# Values estimated by a neural network for materials that may not exist

compound  space group  functional  predicted VBM–CBM gap [eV]
As₃BeCa₂HfO₁₅V  P2₁/m  ML-hybrid DFT (HSE06)  4.26
Ce₃InNa₃S₈  R3̄m  ML-hybrid DFT (HSE06)  0.00
Hf₂₅Te₅₂  P3̄  ML-hybrid DFT (HSE06)  0.00
LaPaScGe2  I-4m2  ML-hybrid DFT (HSE06)  0.00
Ba₂O₅ScY  Cmc2₁  ML-hybrid DFT (HSE06)  4.67
AlRhO3  P63/mmc  ML-DD-RSH-CAM with spin-orbit coupling  4.82
CaTiO₃ (calcium titanate)  P1̄  ML-hybrid DFT (HSE06)  5.74
Li₅N₃Zn₂  R3m  ML-DD-RSH-CAM with spin-orbit coupling  2.29
Ge₃O₁₄Rb₃Si₂Ta  P1̄  ML-hybrid DFT (HSE06)  5.66
Bi2ZnLa2O7  P-421m  ML-HSE06+D3  2.86
BeCdGe₂P₄  P4̄m2  ML-GW (G0W0 from r2SCAN)  0.78
K₂O₉OsSrV₂  R3c  ML-hybrid DFT (HSE06)  1.61
SbF₃ (antimony trifluoride)  I4̄3d  ML-HSE06+D3  6.09
Au₂GeS₂  P2₁/c  ML-hybrid DFT (HSE06)  1.67
CsNbO₃ (cesium niobate)  R3̄  ML-hybrid DFT (HSE06)  5.43
La₈NiSb₁₀Zn  P4̄m2  ML-hybrid DFT (HSE06)  0.00
WO2(NO3)2·6H2O  Cmc21  ML-hybrid DFT (HSE06)  5.24
F₇Li₄V  F4̄3m  ML-DD-r2SCANH with spin-orbit coupling  6.59
C14H13ClO4  P-1  an ML model of an optimally tuned hybrid with spin-orbit coupling  5.19
CdCuO₂  C2/m  ML-hybrid DFT (HSE06)  2.28
O₂₃PdTe₈  P1  ML-hybrid DFT (HSE06)  2.27
CaLa₂O₂₄Rh₇Y₆  R3̄  ML-hybrid DFT (HSE06)  0.15
PuZrV4Ge4Se4  Cm  ML-hybrid DFT (HSE06)  0.00
BeCdN₄Si₂  I4̄  ML-hybrid DFT (HSE06)  4.20